Estimates, from a fitted model

For each compound: ML-estimated bandgap [electron volts]; ML-estimated enthalpy of formation [eV atom⁻¹]; ML-estimated thermal conductivity κ [W/(m K)]; ML-estimated Debye temperature [K]
Ag5As(S2Cl)2: 2.1 -0.29 0.22 160
Sr2Ca2Sb2O0.8S0.2: 1.4 -1.76 1.2 270
LaAs3S6: 1.9 -0.72 0.9 250
orthorhombic CsTmCdSe3 (Cmcm): 2.5 -1.54 0.8 160
Ni0.06Co0.94CrFeO4: 1.8 -1.88 6.7 530
CsBS2: 3.8 -1.04 1.4 150
K10Zn4Si2.4Ge1.6S17: 3.4 -1.23 0.9 240
Cd6S5Cl2: 2.4 -0.86 1.5 200
Cs1.8Li0.2Bi4O7: 2.8 -1.40 0.8 170
CuHgSbSe3: 0.9 -0.26 0.62 170
Na2S4SnZn: 2.6 -0.99 1.9 230
HfS1.65Se0.35 (P-3m1): 1.7 -1.74 5.5 220
tetragonal BeGeS2 (I-42d): 2.4 -0.73 7.2 370
K0.98Cs0.02TbGeS4: 3.1 -1.47 1.3 230
Mn(BrO3)2: 2.6 -0.43 2.3 250
Cu2Zn0.78Cd0.22SnS4: 1.5 -0.58 3.3 300
Li2MnSn2.25Ge0.75Se8: 1.5 -0.69 1.0 190
Al0.36In5.64S7: 1.3 -0.71 1.0 220
Cs5In3S1.2Sb2.8: 0.9 -0.62 0.60 120
CaBr0.08F1.92: 10.3 -4.18 5.0 480
K2CuGeTe4: 0.80 -0.58 0.71 160
Zn0.27Cd0.73Te: 1.7 -0.52 2.6 170
Ag7GeSe5I: 1.0 -0.22 0.22 150
Ba3Al2WSe9: 1.6 -1.43 0.59 190
Ni2Sn3O8: 2.8 -1.73 9 480
Cs2SiS3: 3.9 -1.39 0.76 150
K7V3S4O19: 2.3 -2.15 1.6 340
Ca2Si0.85Ni0.15: 0.9 -0.49 1.4 350
Sc1.9Yb0.1S3O12: 5.5 -2.31 4.1 420
Nd2SbCuS5: 1.6 -1.47 0.9 280
Gd4Te3I4: 1.6 -1.62 1.0 140
O13PRb3W3: 3.3 -2.38 1.2 290